{"formula": "Gd(CN2)Cl", "sg": "P21/m", "case": "(001) surface", "xc": "ML-r²SCAN", "E_vac − E_VBM [eV]": 7.2}
{"formula": "NaK2Sc3F12", "sg": "R-3m", "xc": "ML-r²SCAN", "electron band mass [m_e]": 10}